Approximate values from a learned model for materials that may not exist (not calculations):

We ran ML-r²SCAN on the Na7CN2 (11-20) surface [P-3m1, no. 164] and found that its γ_surf is 0.25 J/m2.
When Zn5In6 [Immm] is calculated with ML-r²SCAN, the bulk modulus B is 53 GPa.
We ran ML-r2SCAN with hybrid band edges on Zr0.8Sr0.2O1.8 in contact with GaN (remark: a learned potential made the glass; this method failed a lab check) and found that its CBO (Zr0.8Sr0.2O1.8 relative to GaN) is 1.64 eV.
We ran ML-r2SCAN+rVV10 on the Mg (100) surface [P4_132, no. 213] and found that its workfunction is 3.73 eV.
We ran ML-r2SCAN+rVV10 on Pm-3n Mo3Ge(111) on a R-3m PtCoO2(0001) substrate (remark: this method failed a lab check) and found that its interfacial work of separation is 6.20 J/m2.
When K4Na3LiPb2O8 [P1, no. 1] is calculated with ML-r²SCAN, the modulus of rigidity is 17.7 GPa.
We ran ML-r²SCAN on Pt2Ag5 [C2/m, no. 12] and found that its predicted band-gap energy is 0.00 eV.
We ran ML-HSE06 on a learned potential's paths on Mg migration by the interstitial mechanism in Mg3As2 [Ia-3] (charge: 2, path: the easiest) and found that its migration barrier E_m is 1.10 eV.
When Ni12Sn5B5 [C2/c, no. 15] is calculated with ML-r²SCAN, the bulk modulus B is 170 GPa.
We ran ML-r²SCAN on the CdZnTe2(110)–PtGe interface and found that its interfacial energy is 0.81 J/m2.
We ran ML-r²SCAN on the (10-14) surface of Ba2CuO2Br [R-3m] and found that its IP is 3.59 eV.
When 1L-arsenene supported on Pt(111) is calculated with ML-r2SCAN+rVV10 with HSE06 band edges (remark: this method failed a lab check), the φ_Bn is 0.91 eV.